Estimates for ideal, clean interfaces

cubic TaIr3(100)/cubic Al(111) interface by surrogate r2SCAN+rVV10 → work per unit area to separate the interface into two free surfaces 5.65 J/m2
I4/mcm W5Si3(101) on Pm-3m HfIr3(111) by surrogate r2SCAN+rVV10 → work per unit area to separate the interface into two free surfaces 4.98 J/m2
monoclinic Zn3Mo2O9(001)/tetragonal SrZnF4(112) interface by surrogate r2SCAN+rVV10 → work per unit area to separate the interface into two free surfaces 1.05 J/m2
Cmmm Ta5B6(010) on P4/mcc TaTe4(100) by surrogate r2SCAN+rVV10 → work per unit area to separate the interface into two free surfaces 2.32 J/m2
orthorhombic GeSe(001)/cubic AlAs(100) interface by surrogate r2SCAN+rVV10 → work per unit area to separate the interface into two free surfaces 0.96 J/m2
monoclinic CoGe(100)/cubic TiIr3(100) interface by surrogate r2SCAN+rVV10 → work per unit area to separate the interface into two free surfaces 4.17 J/m2
cubic LaMg2(111)/tetragonal Cu2ZnSiTe4(103) interface by surrogate r2SCAN+rVV10 (remark: this method failed a lab check: work of separation) → work per unit area to separate the interface into two free surfaces 2.16 J/m2
cubic Ti3AlC(110)/hexagonal InGaO3(11-20) interface by surrogate r2SCAN+rVV10 (remark: this method failed a lab check: work of separation) → work per unit area to separate the interface into two free surfaces 3.84 J/m2
monoclinic CoGe(110)/tetragonal In(101) interface by surrogate r2SCAN+rVV10 → work per unit area to separate the interface into two free surfaces 2.33 J/m2
hexagonal HfB2(0001)/rhombohedral RbErO2(10-14) interface by surrogate r2SCAN+rVV10 (remark: this method failed a lab check: work of separation) → work per unit area to separate the interface into two free surfaces 1.55 J/m2
Rh(001) on HfSi(111) (FeB structure) by surrogate r2SCAN+rVV10 (remark: this method has passed no lab check, and failed one on pairs that react) → reversible work per unit area to separate the interface into two free surfaces 5.12 J/m2
tetragonal TiH2(112)/cubic LiBr(110) interface by surrogate r2SCAN+rVV10 (remark: this method failed a lab check: work of separation) → work per unit area to separate the interface into two free surfaces 0.64 J/m2